RuNiCaB2 (C2/c); ML-r2SCAN; bulk modulus 139 GPa
amorphous silicon barium oxynitride (Si0.67Ba0.33O0.979N0.461); ML-r2SCAN (remark: a learned potential made the glass); static k value 10.0